# Estimates from a network trained on simulations for possibly hypothetical materials

ML-GW (G0W0@r²SCAN) run on tetragonal Li2PdF6 [P42/mnm] finished: estimated bandgap energy = 5.86 eV
ML-DFT (r2SCAN) run on Mn-doped Cu at 800 K finished: grain boundary segregation free energy = -0.23 eV
ML-DFT (r2SCAN) run on tetragonal Pa3ZnN4 [P4/mmm] finished: estimated bandgap energy = 0.00 eV
ML-DFT (r2SCAN) run on Os-doped Pd at 550 K finished: grain boundary segregation free energy = -0.19 eV
ML-r²SCAN+rVV10 run on tetragonal LiNiSb2 [P4/mmm] finished: incompressibility = 73 GPa
an ML model of a dielectric-dependent hybrid+SOC run on Ca0.5Pb0.5SnO3/La0.5Bi0.5InO3 on Ba0.5Pb0.5TiO3(001) (remark: this method failed a lab check) finished: CBM of La0.5Bi0.5InO3 relative to Ca0.5Pb0.5SnO3 = 0.74 eV
ML-DFT (r2SCAN) run on monoclinic CsNbSeBr4 [C2] finished: electronic dielectric permittivity ε_el (r2SCAN meta-GGA) = 4.18
ML-HSE06+SOC run on GaAs/Ge0.875Si0.125, coherently strained to (001)-oriented GaP (remark: this method failed a lab check) finished: VBM of GaAs relative to Si0.125Ge0.875 = -0.50 eV
ML-DFT (r2SCAN) run on AlFeCo2 [Fm-3m], (331) surface finished: work function = 4.43 eV
ML-DFT (r2SCAN) run on amorphous Si68Y28Ta4 (remark: a learned potential made the glass) finished: E_form = -0.29 eV atom⁻¹
ML-r²SCAN+rVV10 with HSE06 band edges run on SrAs(10-10)/ZnSe(110) heterojunction finished: VBM of SrAs relative to ZnSe = 1.20 eV
ML-DFT (r2SCAN) run on rhombohedral SrNiRhCu [R3m] finished: ω_p = 3.26 eV
ML-r²SCAN+U run on Fe2PaTiO6 [P1] (remark: without LO-TO splitting) finished: maximum zone-center phonon frequency (no LO-TO splitting) = 682 1/cm
ML-r²SCAN+rVV10 run on triclinic IrOF [P-1], 300 K finished: isotopically pure κ_ph = 38 W m-1 K-1
ML-r²SCAN+rVV10 run on tetragonal Mg4Te3I2 [I-4m2] finished: conduction-band effective mass = 0.30 m0
ML-r²SCAN+rVV10 with HSE06 band edges run on BaNb7O9(001) deposited on Cu2ZnSiTe4(001), lattice match 2 (remark: this method failed a lab check) finished: E_c − E_F at the interface = 0.15 eV
ML-r²SCAN+rVV10 run on bilayer MgFe2Se4 (remark: this method failed a lab check) finished: ideal work of separation = 0.318 J/m²
ML-r²SCAN+rVV10 run on amorphous S57N43 at 2.615 g/cm³ (remark: a learned potential made the glass) finished: Young's modulus (Y) = 65 GPa
ML-DFT (r2SCAN) run on orthorhombic Zr10InSi4Ag2Sn5 (001) surface [Pmmn] finished: work function = 4.42 eV
ML-r²SCAN with HSE06 band edges run on ZnGa2S4 [I-4], Li on Zn's site (remark: further charges may be stable) finished: (0/-) level relative to the valence band maximum = 0.58 eV
ML-DFT (r2SCAN) run on monoclinic LiMgInSe3 [Cc] finished: incompressibility = 37.9 GPa
ML-DFT (r2SCAN) run on Zr3In on SiGe(001) finished: interface energy = -0.49 J/m²
ML-hybrid DFT (HSE06) run on hexagonal Mg4Zn3F14 (10-11) surface [P-62m], from the bulk band edges finished: IP = 10.10 eV
ML-RPBE run on ScSn [P6/mmm], (0001) surface finished: E_ads(H) from RPBE = -0.80 eV
ML-r²SCAN+U run on monoclinic BaSF [C2/m], 300 K finished: isotopically pure κ_ph = 2.94 W m-1 K-1
ML-r²SCAN+rVV10 run on non-crystalline GeTeSeS (atomic ratio Ge:Te:Se:S = 23:20:38:19) (remark: a learned potential made the glass) finished: E_form = -0.13 eV atom⁻¹
ML-DFT (r2SCAN) run on hexagonal Ru [P63/mmc], Ga at infinite dilution finished: impurity solution energy relative to its pure element = -0.06 eV
ML-DFT (r2SCAN) run on orthorhombic Ca12Mg14Sc2As18Rh21 [Cmmm] finished: formation enthalpy = -0.90 eV atom⁻¹
ML-r²SCAN+rVV10 run on hexagonal C7H6ClNO5 [P6222] finished: hole mass = 9.0 m0
an ML model of a dielectric-dependent hybrid+SOC run on β-Al1.25In0.25Ga0.5O3/β-Al1.25In0.5Ga0.25O3 on β-Ga2O3(001) (remark: this method failed a lab check) finished: CBM of β-Al1.25In0.5Ga0.25O3 relative to β-Al1.25In0.25Ga0.5O3 = -0.21 eV
ML-r²SCAN+rVV10 run on rhombohedral SrAl2Sb2O7 [R32] finished: formation enthalpy = -2.55 eV atom⁻¹
ML-r²SCAN+rVV10 run on hexagonal AlTiNS2 [P-6m2] finished: formation enthalpy = -1.40 eV atom⁻¹